Machine-learning estimates for possibly hypothetical materials (not calculations)

| crystal | symmetry | case | theory | remark | result |
|---|---|---|---|---|---|
| α-tantalum | - | single strontium impurity atom | ML-DFT-r2SCAN | - | E_sol relative to the pure solute element 4.22 eV |
| FrAgPuS3 | P3c1, #158 | S vacancy | ML-DFT-HSE06 | further charges may be stable | acceptor level (-1/0) above Ev 1.28 eV |
| La(SH)2F | P21/m, #11 | - | ML-DFT-r2SCAN | - | hole effective mass 1.02 m_0 |
| Lu0.8Tb0.2O1.5 in contact with 4H-SiC | - | - | ML-r2SCAN with hybrid band edges | a learned potential made the glass; this method failed a lab check; 4f levels left out | conduction band offset (insulator relative to the semiconductor) -0.09 eV |
| LiNbO3(11−20) (lithium niobate type) with an Ag(001) overlayer | - | - | ML-r2SCAN+rVV10 | this method failed a lab check | W_sep 0.65 J/m^2 |
| Zr6CoN2 | P-31m, #162 | (0001) face | ML-DFT-r2SCAN | - | γ_surf 1.86 J/m^2 |
| film of ZnGa2Se4(001) on SrMg2N2(0001) | - | - | ML-r2SCAN+rVV10 with HSE06 band edges | - | valence band discontinuity ΔEv (positive if higher in the film) -0.44 eV |
| Y2CrPt3As4 | P-4m2, #115 | - | ML-DFT-r2SCAN | - | formation enthalpy -0.86 eV per atom |
| Ni2VSe4 | C2/m, #12 | - | ML-DFT-r2SCAN | - | bulk modulus K 77 GPa |
| Mg2YAg3O7 | Pmmm, #47 | - | ML-r2SCAN+rVV10 | - | bulk modulus K 132 GPa |
| ZnIn2SnGe4 | C2/c, #15 | - | ML-r2SCAN+rVV10 | - | direction-averaged phonon thermal conductivity of the isotopically pure crystal at 300 K from the Boltzmann transport equation with r2SCAN 2.71 W/(m K) |
| MgU4Fe3B4 | P4/mmm, #123 | neutral Mg vacancy, in the magnesium-rich limit | ML-DFT-r2SCAN | - | energy of formation 1.45 eV |
| cadmium indium sulfide | I-4, #82 | (100) face | ML-DFT-r2SCAN | - | ionisation energy 6.50 eV |
| a-Ge0.47Si0.23Zr0.21P0.09O2.04 | - | - | ML-r2SCAN+rVV10 | a learned potential made the glass | density 3.53 g/cm³ |
| Ra2HfCoO5 | C2, #5 | (100) face | ML-DFT-r2SCAN | - | ionisation energy 2.55 eV |
| interface of β-AlGaO3 with β-(Al0.75Ga0.25)2O3, (010) orientation, at the in-plane lattice constant of β-Al0.5In0.25Ga1.25O3 | - | - | an ML model of a dielectric-dependent hybrid + spin-orbit coupling | this method failed a lab check | conduction band discontinuity ΔEc (positive if higher in the second layer) 0.38 eV |